Predictions of a model fitted to DFT for known or invented materials (not simulated directly).

Calculations on Li₂MgZnAs₂ (P4̄m2) with ML-r2SCAN meta-GGA yield a shear modulus of 42.5 GPa. Calculations on La₂CaZn₃Ga₄ (P4̄m2) with ML-r2SCAN meta-GGA yield a shear modulus of 41.4 GPa. With ML-DFT (PBEsol), we obtain for YAl2Ga (Fm-3m) a shear modulus of 43.2 GPa. Calculations on Mg₃Ga₃Bi₂Te₂ (P1) with ML-r2SCAN meta-GGA yield a shear modulus of 13.6 GPa. With ML-r²SCAN+rVV10, we obtain for AgBiTeSe (C2/m) a shear modulus of 16.7 GPa. Calculations on HoLa₂Si₃ (P4/mmm) with ML-r2SCAN meta-GGA yield a shear modulus of 41.1 GPa. Calculations on K2P3 (Fmmm) with ML-r²SCAN+rVV10 yield a shear modulus of 11.3 GPa. Calculations on Ra₂Be₄Cu₂Ge₂Sb₃P₅ (C2) with ML-r²SCAN+rVV10 yield a shear modulus of 41.9 GPa.